Rough figures, taken from calculations and perturbed at random

## alpha-quartz SiO2 [P3221], S on O's site next to a vacancy of O
approximate HSE06 results
binding energy (positive if they attract) (S_O(0) + v_O(-1) → S_O–v_O(-1)): 0.8 eV

## theta-alumina [C2/m], substitutional Mg impurity at the Al site adjacent to a substitutional N impurity at the O site
approximate HSE06 results
binding energy (positive if they attract) (Mg_Al(-1) + N_O(+1) → Mg_Al–N_O(0)): 0.64 eV

## wurtzite GaN [P63mc], C on Ga's site next to interstitial F
approximate HSE06 results
remark: C_Ga–F_i can rearrange into a lower defect; F_i can rearrange into a lower defect
binding energy (positive if they attract) (between neutral defects): 4.34 eV

## HZO [Pc], substitutional Ta impurity at the Hf site adjacent to an O interstitial, an ordered alloy
approximate HSE06 results
remark: the host may rearrange around Ta_Hf–O_i(+3); the host may rearrange around O_i(+2)
binding energy (positive if they attract) (Fermi level at the host's own trapped hole's level): -0.49 eV